Machine-learning estimates, not calculations

ML-predicted r²SCAN+rVV10 predicts that Rb2TeCl6 (110) [Fm-3m] on a RbAu (110) [Pm-3m] substrate has a work of separation per unit area of 0.29 J m-2. ML-predicted r²SCAN+rVV10 predicts that TbAs (100) [Fm-3m] on a W (100) [Pm-3n] substrate has a work of separation per unit area of 2.67 J m-2. ML-predicted r²SCAN+rVV10 gives the Bi (0001)/Ta2Si (112) interface (remark: this method has passed no lab check, and failed one on pairs that react) an interface separation energy of 1.34 J m-2. ML-predicted r²SCAN+rVV10 predicts that Fe (110) [Im-3m] on a KLaO2 (10-14) [R-3m] substrate (remark: this method failed a lab check: work of separation) has a work of separation per unit area of 0.64 J m-2.